# ML estimates for known or invented materials (not simulated directly)

Q: What does ML-DFT (r2SCAN) give for a solid solution of nitrogen in copper at a temperature of 900 K?
A: The free energy of segregation to grain boundaries is -0.56 eV.

Q: What does ML-r2SCAN+rVV10 give for a (111) slab of tetragonal Cs4AuI3 (P4/mmm, #123)?
A: The surface energy is 0.23 J/m².

Task: estimate the ML-DFT (r2SCAN) result for the CoV/a-HfO2 interface, with 7 O/nm² at the interface (remark: a learned potential made the glass; this method failed a lab check).
Answer: effective work function 4.48 eV

Q: What does ML-DFT (r2SCAN) give for a (100) slab of orthorhombic ZrO(NO3)2 (Pbcn, #60)?
A: The ionization energy is 8.51 eV.